Estimates, from a fitted model

For each compound: ML-estimated Debye temperature [K]; ML-estimated enthalpy of formation [eV/at.]
WTa2Si2O 418 -0.98
Bi2 Mn1 Ru1 Zr2 235 -0.47
B1 Fe2 Gd1 Ni2 374 -0.36
O1 Zr2 439 -2.00
BaGaBi2 155 -0.63
Lu0.9Sc0.1CoSi 363 -0.76
Ba0.92Ni4P1.8Sn10.2 259 -0.36
Ce1 Pt2 223 -1.05
Na3Cu2SbO6 445 -1.55
cubic Zn0.4Rh0.6 (#225) 365 -0.29
tetragonal Zr2Co0.55Fe0.45 (#140) 248 -0.27
Hf3 Ni1 Sb7 264 -0.53
Ge1 Pd1 Sr1 224 -0.77
monoclinic Ag3 Ni2 O6 Sb1 (#12) 310 -1.00
Ir2 Si2 Ta1 265 -0.66
Pr2 S7 Sn2 290 -1.40